Estimates, from a fitted model

For each compound: ML-estimated average volume per atom [Å³/atom]; ML-estimated thermal conductivity [W/(cm K)]; ML-estimated Debye temperature θ_D [K]
Ca2Ni2IF7 = 14.96 0.0201 344
NdSCl = 23.5 0.0155 282
KCa2H8PC5O8 = 11.11 0.0132 373
Ca3Si2Ir2 = 21.2 0.064 281
Re0.98W0.02STe = 21.2 0.078 261
NaTi0.96Hf0.04S2 = 18.18 0.0199 394
Cu3GeTe3 = 23.4 0.0111 207
Sr5Ta2Cl2O9 = 17.30 0.0195 318
LiCoH12C4 = 8.27 0.0234 373
RbMnC3S3N3 = 20.8 0.0183 203
Li2ZrSi2O7 = 11.38 0.0362 616
TiTl2Cl6O18 (R-3) = 15.58 0.0125 205
Pt10Os2Lu = 15.49 0.171 256
TcBa2H2I2Br4 = 29.9 0.0060 130
EuSeF (R-3m) = 19.82 0.0223 247
Si4Pb4Ga4C4ClO28 = 13.05 0.0131 347
Cs5Te23Mo21 = 28.4 0.0159 165
CrH4CSeN (Pbca) = 11.52 0.0280 282
Pt2B2CeN = 13.08 0.133 333
GaMgHo = 22.2 0.0270 339
Fe2IrSmO6 = 11.33 0.0436 411
Ga6Al6Y (Cmcm) = 17.92 0.311 329
BiH14F5I2Br5 = 17.88 0.0090 140
HoSBrO4 (Pnma) = 17.02 0.0246 285